Machine-learning estimates, not calculations

cubic lanthanum(100)/Hf$_{3}$Te$_{2}$(001) by surrogate r2SCAN+rVV10 => interface separation energy 1.53 J m-2
rubidium tetrachlorozincate (010)/potassium bromide (110) by surrogate r2SCAN+rVV10 => interface separation energy 0.28 J m-2
ThRh$_{3}$(111)/hexagonal silicon nitride (10$\bar{1}$0) by surrogate r2SCAN+rVV10 (remark: this method failed a lab check: work of separation) => interface separation energy 2.97 J m-2
calcium(111)–vanadium monoboride (101) interface by surrogate r2SCAN+rVV10 (remark: this method has passed no lab check, and failed one on pairs that react) => work of interfacial separation per unit area 2.39 J m-2
sodium bromide (100)/cadmium bromide (0001) [4H polytype] by surrogate r2SCAN+rVV10 => interface separation energy 0.16 J m-2
iron diarsenide (010)/ScAl$_{3}$N$_{4}$(010) [wurtzite (11-20)] by surrogate r2SCAN+rVV10 => interface separation energy 1.18 J m-2
tantalum(110)/SrMg$_{2}$Sb$_{2}$(0001) by surrogate r2SCAN+rVV10 (remark: this method failed a lab check: work of separation) => interface separation energy 1.66 J m-2
Fm-3m Pt(110) on C2/m TiO(001) by surrogate r2SCAN+rVV10 => interface separation energy 4.39 J m-2
tantalum diantimonide (20$\bar{1}$)/trigonal silica(10$\bar{1}$0) by surrogate r2SCAN+rVV10 (remark: this method failed a lab check: work of separation) => interface separation energy 1.51 J m-2
P63/mmc Cd(0001) on R-3m RbDyO2(10-14) by surrogate r2SCAN+rVV10 (remark: this method failed a lab check: work of separation) => interface separation energy 0.59 J m-2
Hf$_{5}$Te$_{4}$(100)/HoTl(110) by surrogate r2SCAN+rVV10 => interface separation energy 1.23 J m-2
tantalum diantimonide (10$\bar{1}$)/Mo$_{2}$GaC(0001) by surrogate r2SCAN+rVV10 => interface separation energy 2.67 J m-2
Ru$_{4}$Si$_{3}$(001)/Ag$_{3}$Sn(100) by surrogate r2SCAN+rVV10 => interface separation energy 2.43 J m-2
Im-3m Nb(110) on Aea2 Si2CN4(100) by surrogate r2SCAN+rVV10 (remark: this method failed a lab check: work of separation) => interface separation energy 2.49 J m-2
lithium(110)/Nb$_{3}$S$_{4}$(10$\bar{1}$0) by surrogate r2SCAN+rVV10 => interface separation energy 2.05 J m-2
Ta$_{4}$N$_{5}$(100)/dihafnium silicide (001) by surrogate r2SCAN+rVV10 => interface separation energy 3.91 J m-2
Co(0001) on ZrC(110) (rock salt structure) by surrogate r2SCAN+rVV10 (remark: this method has passed no lab check, and failed one on pairs that react) => work of interfacial separation per unit area 4.27 J m-2
Fm-3m Ag(110) on R-3m RbNdS2(10-11) by surrogate r2SCAN+rVV10 (remark: this method failed a lab check: work of separation) => interface separation energy 0.59 J m-2
LiGa(110)/LaZn(110) by surrogate r2SCAN+rVV10 => interface separation energy 1.65 J m-2
chrome carbide (001)/Cu$_{2}$CdSiTe$_{4}$(001) by surrogate r2SCAN+rVV10 (remark: this method failed a lab check: work of separation) => interface separation energy 2.06 J m-2
SiGe(110)/aluminum tantalate (010) by surrogate r2SCAN+rVV10 => interface separation energy 0.73 J m-2
Pm-3n V3Sn(100) on I4/mcm Mo5Ge3(100) by surrogate r2SCAN+rVV10 => interface separation energy 4.09 J m-2
hexagonal niobium nitride (10$\bar{1}$2)/LiZn(100) by surrogate r2SCAN+rVV10 => interface separation energy 2.84 J m-2
YGe$_{3}$(001)/CaAgP(10$\bar{1}$0) by surrogate r2SCAN+rVV10 (remark: this method failed a lab check: work of separation) => interface separation energy 1.84 J m-2
SrMg(110)/YbPd(111) by surrogate r2SCAN+rVV10 => interface separation energy 2.06 J m-2
SrGa$_{4}$(112)/sodium bromide (100) by surrogate r2SCAN+rVV10 (remark: this method failed a lab check: work of separation) => interface separation energy 0.32 J m-2
cobalt monogermanide (110)/zirconium diboride (10$\bar{1}$1) by surrogate r2SCAN+rVV10 => interface separation energy 3.73 J m-2
Pm-3m KTaO3(110) on Pnma SrSnO3(001) by surrogate r2SCAN+rVV10 => interface separation energy 3.02 J m-2
HoTl(111)/ruthenium diboride (001) by surrogate r2SCAN+rVV10 => interface separation energy 3.46 J m-2
titanium hydride (112)/Co$_{2}$FeAl(100) by surrogate r2SCAN+rVV10 => interface separation energy 3.38 J m-2
Rh(111) on TaB(111) (CrB structure) by surrogate r2SCAN+rVV10 (remark: this method has passed no lab check, and failed one on pairs that react) => work of interfacial separation per unit area 5.3 J m-2
ScRh$_{3}$(100)/lead metaantimonate (10$\bar{1}$2) by surrogate r2SCAN+rVV10 (remark: this method failed a lab check: work of separation) => interface separation energy 2.94 J m-2